Throughout this document, values are a machine-learned model's estimates of what the named functional would produce, not calculations or measurements. Some random noise has been added.

For the Cd(0001)/lithium niobate-type LiTaO3(11-20) interface after the addition of Cl at a dose of 9.8e14 cm^-2 (remark: not checked against measurements), ML-predicted r2SCAN gives the relaxed work of separation (cost per unit area of detaching the film, with the impurity on the more favourable face) as about 0.7 J/m2.
Based on ML-predicted r2SCAN+rVV10, the work of separation (relaxed, with the impurity staying on whichever surface gives the lower energy) for Cu(001) on polar orthorhombic hafnia-type HfO2(110) with P at a coverage of 1/4 ML where the two meet (remark: this method failed a lab check: a work of adhesion's change between two substrates) is estimated at about 1.1 J/m².
The work of separation after relaxation for LaGaO3(100) (orthorhombic perovskite structure) coated with Cu(111), with an amount of B equivalent to 1/2 ML at the boundary (remark: not checked against measurements), according to ML-predicted r2SCAN, is about 1.5 J/m².
The ML-predicted r2SCAN value of the relaxed separation work for TiN(001) bonded to CuAl2-type Ni2B(101) with O at an areal density of 5.0 nm^-2 in between (remark: not checked against measurements) is about 1.0 J/m².
